Estimates for ideal, clean interfaces

At the estimated r2SCAN+rVV10 level, the indium phosphide (100)/orthorhombic barium titanate (100) interface shows a W_sep of 1.2 J m⁻². According to estimated r2SCAN+rVV10, the fcc cobalt(110)/YbIn(110) interface has a W_sep of 2.4 J m⁻². At the estimated r2SCAN+rVV10 level, Pm-3m ScPt(110) on I4/mmm TaNi2(112) shows a W_sep of 3.5 J m⁻². According to estimated r2SCAN+rVV10, the HoRh(110)/Sb2AsS2(20-1) interface (remark: this method failed a lab check: work of separation) has a W_sep of 2 J m⁻². At the estimated r2SCAN+rVV10 level, the niobium ditelluride (20-1)/TiRe(110) interface shows a W_sep of 2.2 J m⁻². According to estimated r2SCAN+rVV10, the cobalt chromite (100)/copper indium diselenide (110) interface has a W_sep of 1.5 J m⁻². At the estimated r2SCAN+rVV10 level, the yttrium monoselenide (100)/terbium nitride (100) interface (remark: this method failed a lab check: work of separation) shows a W_sep of 1.2 J m⁻². At the estimated r2SCAN+rVV10 level, the AuZn(110)/CaMg2Sb2(0001) interface (remark: this method failed a lab check: work of separation) shows a W_sep of 1.3 J m⁻².